Estimated by a model fitted to DFT

ML-predicted r2SCAN+rVV10 predicts that cubic GaSb(111)B/rhombohedral RbTbSe2(0001) has a work of separation of 0.49 J/m².
ML-predicted r2SCAN+rVV10 predicts that tetragonal WSi2(001)/cubic Na(111) has a work of separation of 1.6 J/m².
ML-predicted r2SCAN+rVV10 gives cubic Ge(111)/rhombohedral KErS2(0001) a work of separation of 0.37 J/m².
ML-predicted r2SCAN+rVV10 predicts that tetragonal V3B2(100)/tetragonal MnPt(110) has a work of separation of 4.58 J/m².
ML-predicted r2SCAN+rVV10 predicts that hexagonal LiPd(10-10)/tetragonal AlInP2(001) [zincblende (100)] (remark: this method failed a lab check: work of separation) has a work of separation of 2.19 J/m².
ML-predicted r2SCAN+rVV10 predicts that P63/mmc Ru(0001) on P63/mmc ScTe(10-10) has a work of separation of 1.76 J/m².
ML-predicted r2SCAN+rVV10 gives cubic Ge(110)/monoclinic ScAl3N4(010) [wurtzite (11-20)] a work of separation of 1.64 J/m².
ML-predicted r2SCAN+rVV10 predicts that hexagonal Ti5Si3(0001)/rhombohedral Sb(0001) has a work of separation of 2.19 J/m².
ML-predicted r2SCAN+rVV10 predicts that hexagonal NbN(10-10)/orthorhombic CrB(010) has a work of separation of 4.94 J/m².
ML-predicted r2SCAN+rVV10 predicts that Fm-3m HgPo(110) on P42/ncm AuBr(001) (remark: this method failed a lab check: work of separation) has a work of separation of 0.34 J/m².
ML-predicted r2SCAN+rVV10 predicts that cubic CuAu3(110)/orthorhombic LaRh(001) has a work of separation of 3 J/m².
ML-predicted r2SCAN+rVV10 predicts that cubic AuZn(100)/cubic BAs(100) (remark: this method failed a lab check: work of separation) has a work of separation of 2.04 J/m².
ML-predicted r2SCAN+rVV10 predicts that cubic ThRh3(100)/orthorhombic Sr3As4(110) (remark: this method failed a lab check: work of separation) has a work of separation of 3.53 J/m².
ML-predicted r2SCAN+rVV10 gives Pt(111) on C-ended Ti3AlC(001) (antiperovskite structure) (remark: this method has passed no lab check, and failed one on pairs that react) a work of separation of 4.73 J/m².
ML-predicted r2SCAN+rVV10 predicts that orthorhombic RuB2(001)/orthorhombic CaAg(111) has a work of separation of 2.95 J/m².
ML-predicted r2SCAN+rVV10 predicts that monoclinic Nb6C5(11-1)/tetragonal HfO2(101) (remark: this method failed a lab check: work of separation) has a work of separation of 2.02 J/m².